{"formula": "C10H9BrN2O3", "sg": "P-1", "xc": "ML-HSE", "estimated band gap [eV]": 3.2}